Estimates, from a fitted model

ML-estimated forbidden gap [electron volts]:
Ba3Zn8GeTe6Se7, 1.65
LaCe10As4S19Cl7, 2.39
TbTl9O6 (space group I4/mcm), 1.52
Na2SnSe3, 2.27
W0.02Te2.98As2O9 (space group P4bm), 3.49
K2Nd3AgTe6, 1.54
BiSe0.9O0.1Cl, 1.50
Sr0.1Yb0.9Sb2Cd2, 0.38
caesium metaarsenite (CsAsO2), 4.01
V1.75As0.25Tl4S11, 1.55
ScAgGeS4 (space group P2_1/c), 2.01
I1.2Cl2.8Si, 4.96
CdS0.34Te0.66, 1.51
NiAsO2I, 2.29
Yb(InS2)3, 1.35
BaErAuS3, 2.43